Machine-learning estimates, not calculations

Calculations on oP10-CrB4(100) deposited on hexagonal MoN(10-10) with estimated r2SCAN+rVV10 yield a work of separation of 4.85 J/m².

Calculations on orthorhombic Hf3AlN(010) deposited on orthorhombic perovskite LaCrO3(001) with estimated r2SCAN+rVV10 (remark: this method failed a lab check: work of separation) yield a work of separation of 3.32 J/m².

Calculations on ferroelectric orthorhombic HfO2(100) deposited on NaCl-type KI(100) with estimated r2SCAN+rVV10 yield a work of separation of 0.51 J/m².

Calculations on R3m CsGeI3(11-20) on P212121 As2O5(100) with estimated r2SCAN+rVV10 yield a work of separation of 0.74 J/m².